ML-DFT (r2SCAN) gives Tb6ScGaO12 (#11) a distance to the next valence band of 0.00 eV. ML-DFT (r2SCAN) gives ScInSi2 (#123) a longitudinal sound speed of 5.2 km/s. ML-DFT (r2SCAN) predicts that NiIr2Cu (#166) (remark: probably metallic, and in good metals electrons carry most of the heat) has a minimum lattice thermal conductivity of 1.1 W/(m K). ML-DFT (r2SCAN) gives Sr4AsP3Cl4O12 (Pnma) a hole Frohlich coupling of 15. ML-r2SCAN+rVV10 gives an Au(111) coating on TaC(110) (rock salt structure) (remark: this method failed a lab check) a contact angle of 0 degrees. ML-DFT (r2SCAN) gives Zr3Au12In (#123) a least unscreened plasma energy over polarisations of 2.8 eV. ML-r2SCAN+rVV10 predicts that CuPt2GeTe4 (#82) has an interband ε2 (2 eV) of 13. ML-DFT (r2SCAN) predicts that Y3Ir4Be4 (Immm) has a reflectance (dip in reflectance) of 55 %.